Neural-network predictions (not first-principles results):

According to ML-r2SCAN+rVV10, non-crystalline Bi<sub>2</sub>O<sub>3</sub>-Nb<sub>2</sub>O<sub>5</sub>-WO<sub>3</sub>-PbO (16.8 mol% WO<sub>3</sub>, 15.1 mol% PbO and 10.1 mol% Nb<sub>2</sub>O<sub>5</sub>, balance Bi<sub>2</sub>O<sub>3</sub>) (remark: a learned potential made the glass) has a Young's modulus of 42.7 GPa. According to ML-r2SCAN+rVV10, non-crystalline Mo<sub>78</sub>N<sub>22</sub> (3.190 g/cm3) (remark: a learned potential made the glass) has a Young's modulus of 377 GPa. At the ML-DFT (r2SCAN) level, amorphous Fe74B18Nb8 (remark: a learned potential made the glass; the modulus is about 15% above a fully relaxed glass's) shows a Young's modulus of 166 GPa. At the ML-r2SCAN+rVV10 level, amorphous Ba83Ga17 oxide (remark: a learned potential made the glass) shows a Young's modulus of 41.5 GPa. At the ML-r2SCAN+rVV10 level, amorphous Ti52Ga27Hf21 oxide (remark: a learned potential made the glass) shows a Young's modulus of 126 GPa. At the ML-r2SCAN+rVV10 level, non-crystalline HfO<sub>2</sub>-SrO (34 mol% SrO, balance HfO<sub>2</sub>) (remark: a learned potential made the glass) shows a Young's modulus of 102 GPa. According to ML-r2SCAN+rVV10, non-crystalline TiO<sub>2</sub>-Ta<sub>2</sub>O<sub>5</sub>-ZrO<sub>2</sub>-Al<sub>2</sub>O<sub>3</sub> (33.1 mol% ZrO<sub>2</sub>, 17.2 mol% Ta<sub>2</sub>O<sub>5</sub> and 15.2 mol% Al<sub>2</sub>O<sub>3</sub>, balance TiO<sub>2</sub>) (remark: a learned potential made the glass) has a Young's modulus of 121 GPa. According to ML-r2SCAN+rVV10, amorphous Si50B38Ge12 oxide (remark: a learned potential made the glass) has a Young's modulus of 43.7 GPa. At the ML-r2SCAN+rVV10 level, non-crystalline Te<sub>77</sub>Sn<sub>23</sub> (remark: a learned potential made the glass) shows a Young's modulus of 22.4 GPa. At the ML-r2SCAN+rVV10 level, amorphous Ti54Al23Si16Na7 oxide (remark: a learned potential made the glass) shows a Young's modulus of 106 GPa. According to ML-r2SCAN+rVV10, non-crystalline ZnO/SnO<sub>2</sub>-doped TiO<sub>2</sub> (14 mol% ZnO and 9 mol% SnO<sub>2</sub>) (remark: a learned potential made the glass) has a Young's modulus of 120 GPa. At the ML-DFT (r2SCAN) level, a-Co<sub>57</sub>Hf<sub>23</sub>B<sub>20</sub> (remark: a learned potential made the glass; the modulus is about 15% above a fully relaxed glass's) shows a Young's modulus of 166 GPa.